the IrF3(10-11)/Ca2SiO4(100) interface was studied in ML-r²SCAN+rVV10, where its interface dipole equals 3.5 eV. the TbVO4(100)/Lu2SiO5(10-1) interface, fit 2 was studied in ML-r²SCAN+rVV10, where its interface dipole equals 0.0 eV. the Nb2AlC(0001)/GaAs(110) interface was studied in ML-r²SCAN+rVV10, where its interface dipole equals 0.5 eV. the trigonal La2O3(01-11)/Cs2O(0001) interface was studied in ML-r²SCAN+rVV10, where its interface dipole equals 0.3 eV. Within ML-r²SCAN+rVV10, the Rh2P(111)/MgPSe3(0001) interface is found to have an interface dipole of -0.1 eV. Within ML-r²SCAN+rVV10, P63/mcm Sc5Si3(0001) on F-43m SiGe(110) is found to have an interface dipole of -2.4 eV. R3m MoS2(0001) on Fd-3m Ge(100) was studied in ML-r²SCAN+rVV10, where its interface dipole equals 0.4 eV. the tetragonal ZrO2(001)/InGaO3(11-20) interface was studied in ML-r²SCAN+rVV10, where its interface dipole equals 1.1 eV. the BaSrTi2O6(100) [perovskite (110)]/Ca4Sb2O(001) interface was studied in ML-r²SCAN+rVV10, where its interface dipole equals -0.2 eV. the SrMoO4(112)/cubic GeTe(100) interface was studied in ML-r²SCAN+rVV10, where its interface dipole equals -0.5 eV. Within ML-r²SCAN+rVV10, Cm InGa3N4(010) [wurtzite (11-20)] on F-43m AlP(110) is found to have an interface dipole of -0.6 eV. Within ML-r²SCAN+rVV10, Fm-3m PbSe(100) on Fm-3m RbH(110), fit 3 is found to have an interface dipole of 2.3 eV. the SrY2O4(100)/BaSnO3(100) interface, fit 3 was studied in ML-r²SCAN+rVV10, where its interface dipole equals -1.6 eV. Within ML-r²SCAN+rVV10, the SrMg2N2(10-11)/Si(111) interface is found to have an interface dipole of -2.6 eV. the YGe(010)/Sb2Te3(0001) interface was studied in ML-r²SCAN+rVV10, where its interface dipole equals -1.7 eV. Within ML-r²SCAN+rVV10, the AuZn(110)/Ba2ZnN2(101) interface is found to have an interface dipole of 3.3 eV. the Ti2O(01-11)/KPrTe2(10-14) interface, fit 2 was studied in ML-r²SCAN+rVV10, where its interface dipole equals 0.3 eV. the TiSi(210)/BaTe3(101) interface was studied in ML-r²SCAN+rVV10, where its interface dipole equals 0.1 eV. Within ML-r²SCAN+rVV10, P63/mmc Nb2GaC(0001) on Fddd Ag2SO4(001) is found to have an interface dipole of 0.2 eV. Within ML-r²SCAN+rVV10, the WN(10-10)/Ga2Se3(010) interface is found to have an interface dipole of 0.2 eV. the cubic C(110)/RuSb2(010) interface, fit 2 was studied in ML-r²SCAN+rVV10, where its interface dipole equals 1.0 eV. Within ML-r²SCAN+rVV10, R3m MoS2(0001) on I-42d ZnSnAs2(110) is found to have an interface dipole of 0.2 eV. the ZrNi3(10-10)/LaFeO3(100) interface was studied in ML-r²SCAN+rVV10, where its interface dipole equals 0.3 eV. Within ML-r²SCAN+rVV10, the YB12(110)/SnO2(110) interface is found to have an interface dipole of -1.0 eV.